Values estimated by a neural network for known or invented materials (not calculations):

ML-DFT-r2SCAN run on Ca4In6O12S (P-1) finished: intensity of the strongest IR band = 2656 km/mol
ML-DFT-r2SCAN run on BiGaO3 (P2_1/c) finished: r2SCAN gap without SOC = 3.4 eV
ML-r²SCAN+rVV10 with HSE06 band edges run on film of PrMg(100) on CdAs2O6(10-10) (remark: this method failed a lab check; 4f levels left out) finished: p-SBH = 4.1 eV
ML-HSE06 with spin–orbit coupling run on In0.9375Ga0.0625As0.375P0.625/GaAs0.5625Sb0.4375 interface, (001) orientation, at the in-plane lattice constant of GaAs finished: estimated band gap Eg of the first layer = 1.0 eV
ML-DFT-r2SCAN run on Ag6PtBi (P4/mmm) finished: imaginary dielectric function ε2 (interband only) at 3 eV = 9
ML-HSE06 with spin–orbit coupling run on In0.25Al0.75As0.25P0.75/In0.375Ga0.625As0.75P0.25 interface, (001) orientation, at the in-plane lattice constant of GaAs finished: estimated band gap Eg of the first layer = 2.0 eV
ML-r²SCAN+rVV10 and r²SCAN run on CsAs (P2_12_12_1) finished: frequency of the highest polar LO mode = 208 cm-1
ML-DFT-r2SCAN run on Ta2BeHgGe2O10 (Pm), at a temperature of 300 K finished: median mean free path Λ of thermal energy carriers = 12 nm
ML-DFT-r2SCAN run on NaYbSiO4 (Pnma) finished: volume = 13 Å³/atom
ML-DFT-r2SCAN run on MgRhZn (Imma) finished: ρλ = 14 ×10⁻¹⁶ Ω m²
ML-DFT-r2SCAN run on HfRu7S20 (P1) finished: ferromagnetic stabilization energy relative to the lowest competing magnetic order = -2 meV per magnetic atom
ML-DFT-r2SCAN run on Hf2Cr3Mn (P4/m) finished: R(550 nm) = 55 %
ML-r²SCAN+rVV10 run on YN(100)/CuAlTe2(110) finished: shortest distance across the interface = 1.8 Å
ML-DFT-r2SCAN run on Mg3PdGa (Pmmn) finished: estimated Eg^SOC = 0.0 eV
ML-DFT-r2SCAN run on Hf2NiMg3Al2 (P3m1) finished: elastic constant C33 = 158 GPa
ML-DFT-r2SCAN run on Ru4Pd3Co (P4/mmm) finished: density of states at the Fermi energy = 1.0 per eV per atom
ML-DFT-r2SCAN run on Zr4MoRu3 (P4/mmm) finished: site magnetic moment (max.) = 0.5 μ_B
ML-DFT-r2SCAN run on Hf15Zr15Se38 (R-3m) finished: N(EF) = 0.35 per eV per atom
ML-DFT-r2SCAN run on ZrLa6Ga5 (Cmmm) finished: root-mean-square Fermi velocity = 2.7 ×10⁵ m/s
ML-r²SCAN+U and HSE06 run on TiV3O8 (P1) finished: hydrostatic d coefficient magnitude = 2.0 pC/N
ML-DFT-r2SCAN run on Ca2PdCo (Amm2) finished: imaginary dielectric function ε2 (interband only) at 1.5 eV = 18
ML-r²SCAN+rVV10 run on Ca4In2O7 (Cmcm), (151) facet, from the bulk band edges finished: CBM depth below vacuum = 2.0 eV
ML-r²SCAN, against HSE06's band edges run on Ag4CdGe2S7 (Cc), H interstitial finished: energy separation between the deepest defect level and the nearest band edge = 0.42 eV
ML-DFT-r2SCAN run on Mn6Sb3PSe2 (C2/m) finished: imaginary dielectric function ε2 (interband only) at 3 eV = 10